ML-r2SCAN+rVV10 with HSE06 band edges predicts that stannite Ag2ZnSnS4(001) on a cubic GaP(110) substrate has a valence band step from GaP to Ag2ZnSnS4 of 0.4 eV.
ML-r2SCAN meta-GGA gives the O2Sc2Sr (001) surface (Pmmn) a work function Φ of 2.7 eV.
an ML model of a dielectric-dependent hybrid + spin-orbit coupling predicts that β-(AlxGa1−x)2O3 (x = 0.125)/β-Ga2O3, strained to β-Al1.5In0.5O3 (001) (remark: this method failed a lab check) has a conduction band step from β-Al0.25Ga1.75O3 to β-Ga2O3 of -0.2 eV.
ML-r2SCAN meta-GGA predicts that La2Nb9Tc (Pmm2) has a Drude plasma frequency calculated with r2SCAN of 3.5 eV.
ML-r2SCAN meta-GGA gives amorphous Hf0.66Zr0.29Si0.05O2 (remark: a learned potential made the glass) a static k value of 20.
ML-HSE06 + spin-orbit coupling gives In0.1875Ga0.8125As0.0625Sb0.9375/In0.4375Al0.5625P0.1875Sb0.8125, strained to InP (001) (remark: this method failed a lab check) a conduction band step from In0.1875Ga0.8125As0.0625Sb0.9375 to In0.4375Al0.5625P0.1875Sb0.8125 of 0.1 eV.
ML-r2SCAN meta-GGA predicts that amorphous SiO2/HfO2 with an oxide layer of 50% Mg and 50% V (remark: a learned potential made the glass; this method failed a lab check; the HfO2 is largely crystalline) has a shift in threshold voltage of -0.20 V.
ML-r2SCAN meta-GGA gives a neutral O vacancy in NiMnIn2O6 (P21/c) (O-rich) a formation enthalpy of 3.4 eV.
ML-HSE06 hybrid DFT gives O6Rb2Te2Zn (C2/m) a predicted band gap of 4.5 eV.
ML-r2SCAN meta-GGA gives the Rh host with Hf solute at T = 450 K a free energy of solute segregation to grain boundaries of -0.4 eV.
ML-r2SCAN+rVV10 gives Cs2F6NaZr (Fm-3m) an electron band mass of 14 m_e.
ML-r2SCAN+rVV10 with HSE06 band edges predicts that half-Heusler LiZnN(110) on a tetragonal ZnCN2(110) substrate has a valence band step from ZnCN2 to LiZnN of 1.6 eV.
ML-r2SCAN with hybrid band edges predicts that single-layer WS2 with an amorphous La0.8Ga0.2O1.5 overlayer (remark: a learned potential made the glass; this method failed a lab check) has an electron barrier height of 3.2 eV.
ML-r2SCAN meta-GGA gives the HfK2O4 (010) surface (Pnma) an ionization potential of 4.4 eV.
ML-DFT (PBEsol) predicts that Dy2Pu4Al3Ge7 (C2/m) (remark: 4f levels left out) has a predicted band gap of 0.0 eV.
ML-r2SCAN meta-GGA gives Al3H13LuNa3Te (P-6m2) a predicted band gap of 3.3 eV.